# Approximate values from a learned model

compound  symmetry  theory  CBM effective mass [mₑ]
Rb7Y3Se10O38  C2/m  ML-r²SCAN  0.72